Estimated by a model fitted to DFT

crystal; symmetry; system; theory; remark; result
monoclinic HfO2; P21/c; Sc on Hf's site next to interstitial Na; ML-estimated HSE06; shallow levels aren't counted; E(0/-1) - E_VBM 5.69 eV
ordered Hf0.5Zr0.5O2; No. 7; Mn-Sr pair (Mn_Zr–Sr_Hf), an ordered alloy; ML-estimated HSE06; shallow levels aren't counted; E(-4/-5) - E_VBM 4.94 eV